Surrogate-model predictions

Nb at a site normally held by Hf as a nearest neighbour of a single Na atom replacing Hf in m-HfO2 was studied in ML-predicted HSE06, where its energy gain upon Na_Hf(-1) + Nb_Hf(+1) → Na_Hf–Nb_Hf(0) equals 0.44 eV.

The nearest-neighbour pair of La occupying one Al site and Li at a site normally held by Al in α-Al2O3 (R-3c) was studied in ML-estimated HSE06, where its binding energy (positive if they attract) (Fermi level at the conduction band's bottom) equals 0.29 eV.